Machine-learning estimates, not calculations

1. film of Ag (111) on Li₂PdO₂ (001): ML-predicted r2SCAN+rVV10 (remark: this method failed a lab check: work of separation) work of separation 0.62 J/m²
2. P21/m MoTe2(001) on Pm-3m YMg(111): ML-predicted r2SCAN+rVV10 work of separation 1.55 J/m²